Machine-learning estimates, not calculations

ML-predicted r2SCAN+rVV10 run on film of MgAu(110) on Zr5Si3(10-10) finished: work of separation = 2.8 J/m²
ML-predicted r2SCAN+rVV10 run on Im-3m W(110) on F-43m GaP(110) (remark: this method failed a lab check: work of separation) finished: work of separation = 3.1 J/m²
ML-predicted r2SCAN+rVV10 run on film of Mo3Si(111) on Al5C3N(0001) (remark: this method failed a lab check: work of separation) finished: work of separation = 2.8 J/m²
ML-predicted r2SCAN+rVV10 run on P21/m HfS3(001) on F-43m BN(110) finished: work of separation = 0.5 J/m²
ML-predicted r2SCAN+rVV10 run on film of Mn2Au(001) on ZrRu(110) finished: work of separation = 3.6 J/m²
ML-predicted r2SCAN+rVV10 run on film of RuSi(110) on RbCl(100) finished: work of separation = 0.3 J/m²
ML-predicted r2SCAN+rVV10 run on film of Ag(110) on Na2S(111) (remark: this method failed a lab check: work of separation) finished: work of separation = 0.7 J/m²
ML-predicted r2SCAN+rVV10 run on film of Co2MnGa(110) on RuO2(100) finished: work of separation = 3 J/m²
ML-predicted r2SCAN+rVV10 run on film of TiSi2(001) (Cmcm) on AgGaSe2(110) (remark: this method failed a lab check: work of separation) finished: work of separation = 1.1 J/m²
ML-predicted r2SCAN+rVV10 run on film of Mo(110) on InGaSb2(100) [zincblende (110)] (remark: this method failed a lab check: work of separation) finished: work of separation = 2.6 J/m²
ML-predicted r2SCAN+rVV10 run on film of LaPd3(110) on PrMg2(110) finished: work of separation = 3.1 J/m²
ML-predicted r2SCAN+rVV10 run on CoAl(110)–MnP-type NiGe(111) interface (remark: this method has passed no lab check, and failed one on pairs that react) finished: work of separation = 3 J/m²
ML-predicted r2SCAN+rVV10 run on film of LaRh(010) on InP(110) (remark: this method failed a lab check: work of separation) finished: work of separation = 1.4 J/m²
ML-predicted r2SCAN+rVV10 run on film of Ba3SnO(111) on NiGe(101) finished: work of separation = 2 J/m²
ML-predicted r2SCAN+rVV10 run on P-6m2 TaN(10-10) on P4/nmm PbBrF(001) (remark: this method failed a lab check: work of separation) finished: work of separation = 0.3 J/m²
ML-predicted r2SCAN+rVV10 run on film of Ir2P(110) on Na3PaF8(110) (remark: this method failed a lab check: work of separation) finished: work of separation = 0.4 J/m²